# Neural-network predictions for possibly hypothetical materials (not simulated directly)

Calculations on glassy Ge₄₇As₁₇Te₃₆ with ML-r²SCAN with HSE06's shift (remark: a learned potential made the glass; this method failed a lab check) yield an estimated E_Tauc of 0.37 eV.
With ML-r²SCAN with HSE06 band edges, we obtain for Nb3Sb on GaN(0001) (remark: this method failed a lab check) a φ_Bn of 0.73 eV.
Calculations on As1 In1 Pr3 (100) [Pm3̄m, No. 221] with an ML model of the study of adsorption in HSE06+D4 (starting from r²SCAN's structures) yield a H adsorption energy (HSE06+D4) of -0.86 eV.
Calculations on Ru2P on diamond(001) with ML-DFT (r2SCAN) yield an interfacial energy σ of 3.98 J m-2.
Calculations on Ge2 La1 Ni2 [I4/mmm, No. 139] with ML-DFT (r2SCAN) (remark: without LO-TO splitting) yield a highest phonon wavenumber at q = 0 (without LO–TO splitting) of 234 cm-1.
With ML-hybrid DFT (HSE06), we obtain for TaCu8Sn7Si8P24 [P-4m2] an estimated bandgap of 0.12 eV.
Calculations on the (100) surface of Mg14ZnAl [Amm2] with ML-DFT (r2SCAN) yield a specific surface energy of 0.71 J m-2.
With ML-DFT (r2SCAN), we obtain for IrGe on CdSe(0001) an interfacial energy σ of 1.04 J m-2.